# Neural-network predictions

YPd4Pt2S8 in P2/c | ML-HSE | estimated band gap 0.05 eV
Sr0.5Pb0.5HfO3–LaAl0.25Sc0.75O3 heterointerface, strained to KNbO3 (001) | an ML model of a dielectric-dependent hybrid with spin–orbit coupling (remark: this method failed a lab check) | valence band lineup (Sr0.5Pb0.5HfO3 measured from LaAl0.25Sc0.75O3) 0.70 eV
ZnS0.5Te0.5–Zn0.4375Cd0.4375Mg0.125Se heterointerface, strained to In0.125Al0.875Sb (001) | ML-HSE06 with spin–orbit coupling (remark: this method failed a lab check) | valence band lineup (ZnS0.5Te0.5 measured from Zn0.4375Cd0.4375Mg0.125Se) 0.52 eV
Pd3PtRh2 in Pm-3m | ML-r2SCAN+rVV10 | shear modulus 88 GPa
Y2O2(SO4) in C2/c | ML-r2SCAN+rVV10 | shear modulus 56 GPa
Ba3Al2As4 in C2/c | ML-r²SCAN | shear modulus 23.2 GPa
SrCo2Cr9 in Imm2, neutral vacancy on the cobalt sublattice (V_Co), Co-rich | ML-r²SCAN | ΔE_f 1.70 eV
ZrTe2/single-layer GaS contact | ML-r2SCAN+rVV10 | unrelaxed W_sep 0.23 J m-2
Zr–La–O–N glass (21.5 at.% Zr, 15.6 at.% La, 56 at.% O and 6.9 at.% N) | ML-r2SCAN+rVV10 (remark: a learned potential made the glass) | mass density (ρ) 5.80 g/cm3
NaCo9Zn4(101) slab in I4/mcm | ML-r²SCAN | surface formation energy 1.59 J m-2
glassy NiTaMoP (atomic ratio Ni:Ta:Mo:P = 60:16:2:22) | ML-r²SCAN (remark: a learned potential made the glass; the modulus is about 15% above a fully relaxed glass's) | Young modulus 146 GPa
Sr2ZrNb4O9(110) slab in P4/mmm | ML-r²SCAN | work function Φ 3.03 eV
Mg6InSn5 in Immm | ML-r²SCAN | room-temperature resistivity 11.5 μΩ-cm
SrSnO3–YScO3 heterointerface, strained to PbHf0.75Ti0.25O3 (001) | an ML model of a dielectric-dependent hybrid with spin–orbit coupling (remark: this method failed a lab check) | conduction band lineup (YScO3 measured from SrSnO3) 2.95 eV
NaSn3P3 in Pmc21 | ML-r²SCAN | static dielectric constant κ 13.1
YOCl in R-3m | ML-r2SCAN and r2SCAN+rVV10 | high-frequency dielectric constant 3.41
SrAg2Te2 in Pnma, (001) surface | ML-r2SCAN+rVV10 | valence band maximum below the vacuum level 4.58 eV
Ba3Al2(HPO3)6 in R-3, (21-31) surface, from the bulk band edges | ML-HSE | valence band maximum below the vacuum level 7.83 eV
Re(0001)/single-layer antimonene contact | ML-r2SCAN+rVV10 | unrelaxed W_sep 1.57 J m-2
Al with Nb in solid solution (650 K) | ML-r²SCAN | grain-boundary segregation free energy ΔG_seg -0.37 eV
ordered Hf0.5Ti0.5Si2 in Amm2 | ML-r²SCAN | K_0 136 GPa
NbCo3Ni2 in P4/mmm | ML-r²SCAN | plasma frequency ω_p 3.57 eV
amorphous Te39La26Sr25Ta10 oxide | ML-r²SCAN (remark: a learned potential made the glass) | estimated electronic gap counting tail states 3.08 eV
Zn2AlO2N in Cmc21, hydrogen interstitial (H_i) | ML-HSE (remark: further charges may be stable) | (+1/0) defect level above the top of the valence band 3.29 eV